- N2 O3 Zr3 in Cm: ML-DFT (r2SCAN) α_e 16.2 Å³ per formula unit
- C4H6ClLiO6 in P-1: ML-hybrid DFT (HSE06) α_e 13.1 Å³ per formula unit
- Fe4 Mn1 P1 Se4 in P2/c: ML-PBEsol+U α_e 36.6 Å³ per formula unit
- Sr3MnTi2O9 in P-3m1: ML-r2SCAN+U and HSE06 α_e 25.7 Å³ per formula unit